Machine-learning estimates, not calculations

ML-estimated r2SCAN+rVV10 run on cubic Ir (111) on top of C15 YRh2 (110) finished: work of separation = 4.3 J/m²
ML-estimated r2SCAN+rVV10 run on Au (001)/Ni2Si (100) stack (remark: this method has passed no lab check, and failed one on pairs that react) finished: work of separation = 2.7 J/m²
ML-estimated r2SCAN+rVV10 run on hexagonal TaSi2 (0001) on top of fcc Pd (100) finished: work of separation = 4.7 J/m²
ML-estimated r2SCAN+rVV10 run on Fd-3m LaRh2(111) on C2/m Nb6C5(021) finished: work of separation = 3.1 J/m²